Machine-learning estimates, not calculations

surrogate r2SCAN+rVV10 run on ScNiSb(100)/CdSnAs2(100) junction finished: work of separation = 1.26 J/m²
surrogate r2SCAN+rVV10 run on Te(10-10)/LiI(100) junction finished: work of separation = 0.21 J/m²